Task: estimate the ML-r2SCAN+rVV10 with HSE06 band edges result for the Bi (0001)–1L ZrNCl interface (remark: this method failed a lab check).
Answer: barrier height Φ_Bn 0.19 eV

Task: estimate the ML-r2SCAN+rVV10 with HSE06 band edges result for monolayer ZrSe2 on Fe(100) (remark: this method failed a lab check).
Answer: barrier height Φ_Bn 0.30 eV

Task: estimate the ML-r2SCAN+rVV10 with HSE06 band edges result for the TaN (100)–1L MoSe2 interface (remark: this method failed a lab check).
Answer: barrier height Φ_Bn 0.46 eV

Task: estimate the ML-r2SCAN+rVV10 with HSE06 band edges result for the NbS2–1L PtS2 interface (remark: this method failed a lab check).
Answer: barrier height Φ_Bn 1.78 eV

Task: estimate the ML-r2SCAN+rVV10 with HSE06 band edges result for monolayer PtSe2 on PtTe (remark: this method failed a lab check).
Answer: barrier height Φ_Bn 0.84 eV

Q: What does ML-r2SCAN+rVV10 with HSE06 band edges give for the PtTe2–1L SnO interface (remark: this method failed a lab check)?
A: The barrier height Φ_Bn is 2.05 eV.

Task: estimate the ML-r2SCAN+rVV10 with HSE06 band edges result for the In (001)–1L phosphorene interface (remark: this method failed a lab check).
Answer: barrier height Φ_Bn 0.35 eV

Task: estimate the ML-r2SCAN+rVV10 with HSE06 band edges result for the Pd (111)–1L InSe interface (remark: this method failed a lab check).
Answer: barrier height Φ_Bn 0.65 eV